Estimated by a model fitted to DFT

- P21/c SrNb2O6(101) on Pnma TaVO5(100): ML-r2SCAN+rVV10 work of separation 0.56 J/m²
- interface between Ba(110) and N-terminated TaN(112̄1) (ε-TaN type): ML-r2SCAN+rVV10 (remark: this method has passed no lab check, and failed one on pairs that react) work of separation 2.26 J/m²